Output of a DFT surrogate

ML-r2SCAN+U run on Na12CoCuF16 (space group Fm-3m) finished: asymptotic Curie temperature = 0 K